Output of a DFT surrogate (not first-principles results).

Task: estimate the ML-r2SCAN+rVV10 result for R-3m Bi2Te2Se(0001)/P-4m2 InGaP2(100) [zincblende (110)], fit 2 (remark: this method failed a lab check).
Answer: work of separation per unit area 0.28 J m⁻²

Q: What does ML-r2SCAN+rVV10 give for I41/amd TiO2(101)/Pm-3m BaSnO3(100) (remark: this method failed a lab check)?
A: The work of separation per unit area is 1.35 J m⁻².

Q: What does ML-r2SCAN+rVV10 give for Fd-3m Mg2GeO4(110)/F-43m BeS(110) (remark: this method failed a lab check)?
A: The work of separation per unit area is 1.53 J m⁻².

Task: estimate the ML-r2SCAN+rVV10 result for Im-3m Li(100)/P63mc InN(10-10) (remark: this method failed a lab check).
Answer: work of separation per unit area 2.21 J m⁻²

Task: estimate the ML-r2SCAN+rVV10 result for R-3m KLaO2(0001)/P42/mnm TiO2(100) (remark: this method failed a lab check).
Answer: work of separation per unit area 0.43 J m⁻²

Q: What does ML-r2SCAN+rVV10 give for P63/mmc Be(0001)/P4mm PbTiO3(100) (remark: this method failed a lab check)?
A: The work of separation per unit area is 1.10 J m⁻².

Q: What does ML-r2SCAN+rVV10 give for P63/mmc C(0001)/P63/m Si3N4(10-10), fit 2 (remark: this method failed a lab check)?
A: The work of separation per unit area is 0.35 J m⁻².

Q: What does ML-r2SCAN+rVV10 give for P63mc CdBr2(0001) on Pm-3m HoMg(110) (remark: this method failed a lab check)?
A: The work of separation per unit area is 1.07 J m⁻².

Q: What does ML-r2SCAN+rVV10 give for Pnma Ni2Si(001)/Fd-3m C(110) (remark: this method failed a lab check)?
A: The work of separation per unit area is 4.24 J m⁻².

Q: What does ML-r2SCAN+rVV10 give for Pnma SrRuO3(010)/Pm-3m Mg3NF3(100) (remark: this method failed a lab check)?
A: The work of separation per unit area is 2.96 J m⁻².

Task: estimate the ML-r2SCAN+rVV10 result for Fm-3m Pd(110)/I-42d CuAlS2(110) (remark: this method failed a lab check).
Answer: work of separation per unit area 1.98 J m⁻²

Q: What does ML-r2SCAN+rVV10 give for I41/amd Sn(110)/Fm-3m Fe(110), fit 4 (remark: this method failed a lab check)?
A: The work of separation per unit area is 2.69 J m⁻².

Q: What does ML-r2SCAN+rVV10 give for R-3m MgCN2(01-12) on Cmcm NbB(010) (remark: this method failed a lab check)?
A: The work of separation per unit area is 1.69 J m⁻².

Q: What does ML-r2SCAN+rVV10 give for Pca21 Bi2MoO6(110)/I41/a BaMoO4(001) (remark: this method failed a lab check)?
A: The work of separation per unit area is 0.63 J m⁻².

Task: estimate the ML-r2SCAN+rVV10 result for Fm-3m NdTe(100)/Pm-3m MgAg(110) (remark: this method failed a lab check).
Answer: work of separation per unit area 1.14 J m⁻²

Task: estimate the ML-r2SCAN+rVV10 result for Immm CsS(101)/P-3m1 Er2O2Se(0001), fit 2 (remark: this method failed a lab check).
Answer: work of separation per unit area 0.27 J m⁻²

Task: estimate the ML-r2SCAN+rVV10 result for Fm-3m Al(111)/P63/mmc K3As(0001) (remark: this method failed a lab check).
Answer: work of separation per unit area 0.51 J m⁻²

Q: What does ML-r2SCAN+rVV10 give for C2/m BiSe2(100)/Fm-3m MgO(100), fit 2 (remark: this method failed a lab check)?
A: The work of separation per unit area is 0.42 J m⁻².

Task: estimate the ML-r2SCAN+rVV10 result for Pm-3m BaZrO3(110)/I4/mmm Ca4P2O(001) (remark: this method failed a lab check).
Answer: work of separation per unit area 0.94 J m⁻²

Q: What does ML-r2SCAN+rVV10 give for Fm-3m ScSb(100)/F-43m InP(110) (remark: this method failed a lab check)?
A: The work of separation per unit area is 0.69 J m⁻².

Q: What does ML-r2SCAN+rVV10 give for C2/m Ni3Sn4(100)/Pna21 BeSiN2(010), fit 3 (remark: this method failed a lab check)?
A: The work of separation per unit area is 1.99 J m⁻².

Task: estimate the ML-r2SCAN+rVV10 result for P4/nmm CaHBr(001)/P42/nmc ZrO2(100) (remark: this method failed a lab check).
Answer: work of separation per unit area 0.39 J m⁻²

Q: What does ML-r2SCAN+rVV10 give for Fm-3m MgO(100) on F-43m ErNiSb(100) (remark: this method failed a lab check)?
A: The work of separation per unit area is 0.89 J m⁻².

Q: What does ML-r2SCAN+rVV10 give for P6/mmm BaAg5(0001)/Immm Sr2PdO3(001), fit 2 (remark: this method failed a lab check)?
A: The work of separation per unit area is 0.84 J m⁻².